Machine-learning estimates, not calculations

[surrogate r2SCAN+rVV10] cubic YP(100) deposited on MoSi2-type OsAl2(110) (remark: this method failed a lab check: work of separation): work of separation = 2 J m⁻²
[surrogate r2SCAN+rVV10] cubic MgAg(110) deposited on cubic SiGe(110) (remark: this method failed a lab check: work of separation): work of separation = 2 J m⁻²
[surrogate r2SCAN+rVV10] Y(0001) on MoN-ended MoN(11−20) (δ-MoN structure) (remark: this method has passed no lab check, and failed one on pairs that react): work of separation = 3.5 J m⁻²
[surrogate r2SCAN+rVV10] P42/mnm MoO2(001) on P63/mmc Ru(0001): work of separation = 2.2 J m⁻²